Estimates for ideal, clean interfaces

With estimated r²SCAN+rVV10, we obtain for Pd(001) on YAlO3(001) (orthorhombic perovskite structure) (remark: this method failed a lab check: a work of adhesion's change between two substrates) a work of separation of 1.5 J/m². With estimated r²SCAN+rVV10, we obtain for a film of Pt (100) on TiO2 (110) [P4_2/mnm] (remark: this method failed a lab check: work of separation) a work of separation of 1.01 J/m². With estimated r²SCAN+rVV10, we obtain for the YF3 (001)/Mo (110) interface (remark: this method failed a lab check: a work of adhesion's change between two substrates) a work of separation of 0.88 J/m². Calculations on a film of Sc3InN (111) on TaSi2 (0001) with estimated r²SCAN+rVV10 yield a work of separation of 3.36 J/m². With estimated r²SCAN+rVV10, we obtain for P63/mmc Be(10-10) on Fm-3m TiC(100) a work of separation of 2.6 J/m². With estimated r²SCAN+rVV10, we obtain for a film of hexagonal Co (0001) on AlB2 (10-12) a work of separation of 3.84 J/m². Calculations on a film of ThN (100) on CoSi (110) with estimated r²SCAN+rVV10 yield a work of separation of 2.34 J/m². With estimated r²SCAN+rVV10, we obtain for a film of Hf2Te (001) on Cr5B3 (001) a work of separation of 2.68 J/m². With estimated r²SCAN+rVV10, we obtain for P63/mmc ScTe(10-11) on Fm-3m TiN(100) a work of separation of 1.05 J/m². With estimated r²SCAN+rVV10, we obtain for a film of PtCoO2 (0001) on TaTe2 (20-1) a work of separation of 2.53 J/m². With estimated r²SCAN+rVV10, we obtain for a film of Pt (111) on MnAs (10-11) a work of separation of 3.21 J/m². With estimated r²SCAN+rVV10, we obtain for a film of ZrS3 (001) on TaON (100) a work of separation of 0.31 J/m².